Values estimated by a neural network for materials that may not exist (not calculations)

When P-3m1 HfTe2(0001) on P-3m1 MgBr2(0001) is calculated with ML-r²SCAN+rVV10 with HSE06 band edges (remark: this method failed a lab check), the electron barrier is 2.42 eV.

When CoNiGe4 (space group P4/mmm) is calculated with ML-LDA, the shear modulus is 54 GPa.

When Sb2Te(0001) (P-3m1) deposited on gallium antimonide (110) (F-43m) is calculated with ML-r²SCAN+rVV10 with HSE06 band edges (remark: this method failed a lab check), the electron barrier is 0.57 eV.

When a neutral strontium-site vacancy in Ni2SrB2 (space group Cmmm) (Sr-rich) is calculated with ML-r2SCAN, the formation energy is 2.37 eV.

When InAlP2(001) contacted by ScPt is calculated with ML-r2SCAN, the interface energy is 0.15 J/m².

We ran ML-r²SCAN+rVV10 on the vanadium(110)/germanium dioxide (0001) (quartz type) interface (remark: this method failed a lab check) and found that its work of separation is 3.55 J/m².

When Ra3Sc2IrO9 (space group P-3m1) is calculated with ML-r2SCAN, the predicted band gap is 0.60 eV.

When HfAlZn2Ga (space group P42/mnm) is calculated with ML-r2SCAN, the predicted band gap is 0.00 eV.

We ran ML-r2SCAN on the (21-31) facet of YAl3Se6 (space group P-31c) and found that its ionization energy is 6.20 eV.

When Dy2Ru12P7 (space group P-6) is calculated with ML-r2SCAN, the plasma frequency is 1.80 eV.

We ran ML-r²SCAN with HSE06's shift on amorphous Y–Te–Se (16 at.% Y, 75 at.% Te and 9 at.% Se) (remark: a learned potential made the glass; this method failed a lab check) and found that its predicted Tauc gap is 0.79 eV.

We ran ML-r²SCAN+U on a neutral oxygen-site vacancy in Li2Mn2V4O11 (space group F-43m) (O-rich) and found that its formation energy is 4.30 eV.

We ran ML-r²SCAN+rVV10 on InGa3H4S8 (space group Pna21) and found that its electron effective mass is 0.45 electron masses.

We ran ML-r2SCAN on TaMnIrAg (space group Pmmm) and found that its formation energy is -0.19 eV per atom.

When manganese(II) oxide (100) (Fm-3m)/NbRuSb(110) (F-43m) is calculated with ML-r²SCAN+rVV10 (remark: this method failed a lab check), the work of separation is 1.58 J/m².

When a neutral oxygen-site vacancy in MgMn2V2O8 (space group Amm2) (O-rich) is calculated with ML-r²SCAN+U, the formation energy is 4.60 eV.